Neural-network predictions for real and hypothetical materials (not first-principles results)

With ML-r²SCAN+U, we obtain for MgOsO4 (P2/c) (at 300 K) a lattice thermal conductivity without isotope scattering of 8.9 W m⁻¹ K⁻¹.
Calculations on the (101) surface of FeSiAsP (Pnma) with an ML model of the study of adsorption in HSE06+D4 (starting from r²SCAN's structures) yield an energy change on oxygen adsorption using the HSE06 hybrid functional with Grimme's D4 dispersion of -0.44 eV.
Calculations on LiTb3Ir2 (P-3m1, No. 164) with ML-r2SCAN yield a plasma frequency ωp of 3.40 eV.
Calculations on the Pnma Ni2Ge (001)/Ia-3 Mg3P2 (110) contact with ML-r²SCAN+rVV10 with HSE06 band edges (remark: this method failed a lab check) yield an n-type Schottky barrier of 0.56 eV.
Calculations on amorphous Si73Y27 oxynitride with 50% N with ML-r2SCAN (remark: a learned potential made the glass) yield a static k value of 10.5.
With ML-r2SCAN, we obtain for the (100) surface of Nb3S7F (Cmm2, No. 35) an IP of 5.96 eV.
With ML-PBEsol, we obtain for ScPd2Zn (Fm-3m, No. 225) a formation energy from the elements of -0.77 eV atom⁻¹.
With ML-r²SCAN+rVV10, we obtain for an Os (0001) coating on Ta3N5 (110) (remark: this method failed a lab check) an interfacial cleavage energy of 2.20 J/m².